# Predictions of a model fitted to DFT for materials that may not exist (not calculations)

When a neutral vacant O site (VO) in O12 Si2 Tl5 (C2/m, no. 12) (O-rich chemical potentials) is calculated with ML-r2SCAN meta-GGA, the defect formation enthalpy ΔH_f is -0.21 eV.

We ran ML-r2SCAN meta-GGA on a neutral vacant O site (VO) in K4 O5 W1 (C2/c, no. 15) (O-rich chemical potentials) and found that its defect formation enthalpy ΔH_f is 5.24 eV.

We ran ML-r2SCAN+U on a neutral vacant O site (VO) in Al2 Ni1 O4 (Cmce, no. 64) (O-rich chemical potentials) and found that its defect formation enthalpy ΔH_f is 6.34 eV.

When a neutral vacant Si site (VSi) in Al1 In2 Si1 (P-4b2, no. 117) (Si-rich chemical potentials) is calculated with ML-r2SCAN meta-GGA, the defect formation enthalpy ΔH_f is 0.53 eV.